SrZrSiO$_{5}$ (C2/c); ML-r2SCAN; effective hole mass 2.6 m_0
single-layer MoS$_{2}$–TaO$_{2.14}$N$_{0.24}$ interface; ML-r²SCAN with hybrid band edges (remark: a learned potential made the glass; this method failed a lab check); conduction band offset (Ta$_{1}$O$_{2.14}$N$_{0.24}$ relative to MoS$_{2}$) 1.0 eV